Estimated by a model fitted to DFT

{"formula": "monoclinic HfO2", "sg": "P21/c", "case": "single Y atom replacing Hf as a nearest neighbour of one P atom in place of a host O atom", "xc": "surrogate HSE06", "remark": "shallow levels aren't counted", "(+6/+4) level measured from the valence band maximum [eV]": 1.36}